Neural-network predictions for known or invented materials (not first-principles results)

When a vacancy on the Br sublattice (VBr) in ordered Rb₀.₇₅Na₀.₂₅Br [Cmmm] is calculated with ML-r²SCAN+rVV10 with HSE06 band edges (remark: further charges may be stable), the donor level (+/0) above Ev is 3.97 eV.
We ran ML-r2SCAN on SiAlTiON glass (27.4 at.% Si, 8.3 at.% Al, 1.9 at.% Ti, 45.6 at.% O and 16.9 at.% N) (remark: a learned potential made the glass) and found that its energy of formation (E_form) is -2.38 eV atom⁻¹.
When crystalline Ta₃HfN₄ on a ZrO₂ substrate, with 2 interfacial O atoms per nm² is calculated with ML-r2SCAN (remark: a learned potential made the glass; this method failed a lab check), the effective metal work function is 4.16 eV.
We ran ML-PBEsol+SOC on Co₃FePt₂Al₃ [P6̄2m] and found that its bulk resistivity at room temperature is 28.4 uOhm cm.